Output of a DFT surrogate for possibly hypothetical materials.

- SnO₂(100)–Cu(001) interface: ML-r2SCAN+rVV10 (remark: this method failed a lab check) work of separation 1.50 J/m²